{"formula": "Mo3ZnF6", "sg": "No. 58", "xc": "ML-HSE06 hybrid DFT", "estimated bandgap [eV]": 2.27}
{"formula": "LaSr2RhPd2Sn3", "sg": "No. 38", "xc": "ML-HSE06 hybrid DFT", "estimated bandgap [eV]": 0.00}